crystal & theory & remark & effective work function [eV] \\
\hline
Co3Nb on an a-Al2O3 substrate & ML-r²SCAN & a learned potential made the glass; this method failed a lab check & 4.2 \\
Ag3Ir on an a-Al2O3 substrate, interfacial oxygen 2 nm⁻² & ML-r²SCAN & a learned potential made the glass; this method failed a lab check & 5.0 \\
crystalline NbRh on amorphous Al2O3 with 7 O/nm² between them & ML-r²SCAN & a learned potential made the glass; this method failed a lab check & 4.8 \\
Os3Al on an a-SiO2 substrate & ML-r²SCAN & a learned potential made the glass; this method failed a lab check & 4.3 \\
crystalline W3BaN4 on an a-HfO2 substrate, interfacial oxygen 4.5 nm⁻² & ML-r²SCAN & a learned potential made the glass; this method failed a lab check & 4.2 \\
crystalline Ta3Ir on an a-HfSiO4 substrate, interfacial oxygen 7 nm⁻² & ML-r²SCAN & a learned potential made the glass; this method failed a lab check & 4.6 \\
crystalline Au3Mo on an a-Al2O3 substrate, interfacial oxygen 2 nm⁻² & ML-r²SCAN & a learned potential made the glass; this method failed a lab check & 5.4 \\
Cd3Ga on amorphous HfO2 & ML-r²SCAN & a learned potential made the glass; this method failed a lab check & 3.8 \\